Estimated by a model fitted to DFT

formula	space group	system	method	remark	result
β-Si3N4	#176	Zr_Si–K_i complex	surrogate HSE	-	association energy (Fermi level in the middle of the gap, energy cost of separating the pair) 0.3 eV
monoclinic HfO2	P21/c	Nb on Hf's site next to Nb on Hf's site	estimated HSE	shallow levels aren't counted	transition level ε(-/2-) measured from the VBM 4.8 eV
sinoite (Si2N2O)	-	Ti_Si–Ti_Si complex	ML-estimated HSE	-	association energy ((Ti_Si-Ti_Si)^2- formed from Ti_Si^- + Ti_Si^-, energy cost of separating the pair) -0.32 eV
ZrN	Fm-3m	B migration by the vacancy mechanism, rock-salt, on Zr's site, paired with a vacancy of Zr	ML-r²SCAN	-	migration barrier 3.09 eV
bixbyite In2O3	#206	P_In–F_i complex	estimated HSE	-	association energy (Fermi level at the conduction band minimum, energy cost of separating the pair) 1 eV
ZnSe	-	Cl_Se–Zr_Zn complex	surrogate HSE	shallow levels aren't counted	transition level ε(3+/2+) measured from the VBM 1.26 eV
GaAs	-	F_As–Ge_Ga complex	estimated HSE	-	association energy (Fermi level in the middle of the gap, energy cost of separating the pair) 0.52 eV
Si	-	Ag_Si–Si_i complex	ML-HSE	-	association energy (neutral pair from neutral constituents, energy cost of separating the pair) 3.09 eV